# Predictions of a model fitted to DFT for materials that may not exist (not first-principles results)

crystal	symmetry	system	theory	work function [eV]
Ba6Bi4Pd2Rh2Au5	Cmcm	(001) surface	ML-DFT-r2SCAN	3.0
intermetallic Ca<sub>2</sub>CoGa	#225	(110)-oriented surface	ML-DFT-r2SCAN	2.9